{"compound": "tetragonal CTcO4", "space_group": "P-421m, No. 113", "system": "(201)-oriented surface", "method": "ML-RPBE", "ΔE_ads(CO) at the RPBE level [eV]": -0.84}
{"compound": "β-Al0.75In0.25GaO3/β-Al1.25In0.25Ga0.5O3 heterojunction, pseudomorphic on β-Ga2O3(010)", "method": "an ML model of a dielectric-dependent hybrid+SOC", "remark": "this method failed a lab check", "band offset VBM(β-Al0.75In0.25GaO3) − VBM(β-Al1.25In0.25Ga0.5O3) [eV]": 0.15}
{"compound": "orthorhombic Ba35PdO36 (barium palladium oxide)", "space_group": "Amm2, No. 38", "method": "ML-HSE06", "electronic contribution to the dielectric constant": 3.67}
{"compound": "Cu(111)/CaF2(111) (fluorite structure) stack", "method": "ML-r2SCAN+rVV10 with HSE06 band edges", "n-SBH [eV]": 3.99}
{"compound": "rhombohedral Nb-Co-Be compound Nb4CoBe3", "space_group": "R-3m, No. 166", "system": "(10-10)-oriented surface", "method": "ML-r²SCAN", "surface energy γ [J m-2]": 2.56}
{"compound": "triclinic InGaSb4Rh2O16", "space_group": "P-1, No. 2", "method": "ML-r²SCAN", "enthalpy of formation [eV/atom]": -1.50}
{"compound": "orthorhombic Pr-Sn-Bi compound Pr2Sn3Bi", "space_group": "Amm2, No. 38", "system": "(010)-oriented surface", "method": "ML-r²SCAN", "WF [eV]": 3.78}
{"compound": "Sc12Ni2Te5Pd9", "space_group": "P321", "method": "ML-r²SCAN", "enthalpy of formation [eV/atom]": -0.99}
{"compound": "bilayer Sr2CuO2Br2", "method": "ML-r2SCAN+rVV10", "remark": "this method failed a lab check", "interlayer separation energy [J m-2]": 0.297}
{"compound": "cubic Ba2YbTaO6 (barium ytterbium tantalum oxide)", "space_group": "Fm-3m, No. 225", "method": "ML-HSE06", "predicted band gap Eg [eV]": 4.68}
{"compound": "trigonal Nb-Ru-Al compound NbRu2Al5", "space_group": "P-3m1, No. 164", "system": "(11-20)-oriented surface", "method": "ML-r²SCAN", "WF [eV]": 4.56}
{"compound": "amorphous Si0.45Al0.3La0.25Ox", "method": "ML-r²SCAN", "remark": "a learned potential made the glass", "formation energy per atom (ΔEf) [eV/atom]": -3.21}